# Properties predicted by machine learning for materials that may not exist (not first-principles results)

We ran ML-HSE on GaB3S6 [R-3] and found that its ε_inf is 5.51.
When NiZrS2 [P3m1] is calculated with ML-r²SCAN+rVV10, the plasma frequency ω_p is 0.73 eV.
When amorphous silicon aluminum phosphorus oxide (Al/(Si+Al+P) = 0.21, P/(Si+Al+P) = 0.13) is calculated with ML-r²SCAN+rVV10 (remark: a learned potential made the glass), the formation energy is -2.91 eV/atom.
We ran ML-r²SCAN on LiThO2 [R-3m] (remark: without LO-TO splitting) and found that its highest-frequency Γ mode without LO–TO splitting is 517 cm-1.
We ran ML-HSE on amorphous Si95Pr5 oxynitride with 16% N (remark: a learned potential made the glass) and found that its predicted gap with tail states is 4.82 eV.
When Al6ZnCu2Ge4 [P422] is calculated with ML-r²SCAN, the plasma frequency ω_p is 4.32 eV.
We ran ML-r²SCAN+rVV10 on CuAu(101)/C(110) (diamond structure) (remark: this method failed a lab check) and found that its work of separation W_sep is 2.62 J/m².
We ran ML-r²SCAN on a Co2P contact on 6H-SiC(000-1) and found that its specific interface energy γ_i is 1.54 J/m².
We ran ML-r²SCAN on BiScZr2O7 [C2] and found that its static k value is 29.0.
We ran ML-r²SCAN+rVV10 on 1L-PdSe2 in contact with Pd(110) and found that its rigid work of separation is 1.90 J/m².
We ran ML-r²SCAN+U on the (110) facet of Mg6NiMnO8 [P4/mmm] and found that its ionisation energy is 3.74 eV.
We ran ML-HSE06 with spin–orbit coupling on ZnxMg1−xSe (x = 0.8125)/GaP on GaAs(001) (remark: this method failed a lab check) and found that its CBM of GaP relative to Zn0.8125Mg0.1875Se is -0.08 eV.
When Ni(111) on Bi2O3(−101) (bismite structure) is calculated with ML-r²SCAN+rVV10 with HSE06 band edges, the barrier height Φ_Bn is 1.53 eV.
We ran ML-r²SCAN on amorphous Si78Y17Ta5 oxide (remark: a learned potential made the glass) and found that its formation energy is -3.05 eV/atom.
We ran an ML model of the study of a defect (r²SCAN, against HSE06's band edges, with one trapped carrier's self-interaction removed) on Mg_Al in ordered In0.25Al0.75As [P-43m] (remark: further charges may be stable) and found that its formation energy of the defect with the Fermi level at mid-gap, under growth conditions that favour it is 0.15 eV.
We ran ML-r²SCAN on Vac_V⁰ in Nb2(VO4)3 [C2/c] (V-rich chemical potentials) and found that its formation energy is 7.40 eV.